Predictions of a model fitted to DFT for real and hypothetical materials:

ML-r2SCAN+rVV10 predicts that AlP2Se2BrCl4 (space group C2/c) has an electron effective mass of 2.00 m_e.
ML-r²SCAN predicts that B2Ca3Co3Ru3W4 (space group P4/mmm) has a shear modulus of 70 GPa.